Task: estimate the ML-HSE06 hybrid DFT result for Ca2AgAuBi2 in I-42m.
Answer: estimated band gap 0.00 eV

Task: estimate the ML-GW (G0W0 from r2SCAN) result for CaYBiO4 in P2/m.
Answer: estimated band gap 3.09 eV